Estimated by a model fitted to DFT

estimated r2SCAN+rVV10 predicts that the Ta(111)/Ti3AlC2(0001) interface has a work of separation of 3.87 J/m².